However they are worded, all statements below give machine-learned estimates of the named method's results, not calculations or measurements. Some random noise has been added.

Estimated interfacial work of separation for the Y (0001)/Ta-terminated Ta2B (001) interface after the addition of H at 8.2 atoms per nm² (remark: this method has passed no lab check, and failed one on pairs that react) (surrogate r²SCAN+rVV10): about 2.8 J m-2.
As for a Mo substitutional complexed with a W substitutional (MoGe–WGe) in diamond-cubic germanium (Fd-3m, No. 227), the binding energy Eb (neutral pair from neutral constituents, positive means attraction) with surrogate HSE comes out at 1.3 eV.
System: the complex formed by copper at an interstitial site and niobium at the scandium position in C-type scandium sesquioxide; functional: surrogate HSE; pairing energy (neutral pair from neutral constituents, positive = bound): about -0.3 eV.
Modelling the H interstitial held at the CV cluster in diamond cubic Si (remark: all defects neutral) with surrogate HSE, one finds that the interstitial-to-cluster binding energy is 3.3 eV.
The surrogate HSE result for the binding energy (positive if they attract) (between neutral defects) of interstitial B next to interstitial O in MgO (Fm-3m) is about 5.69 eV.
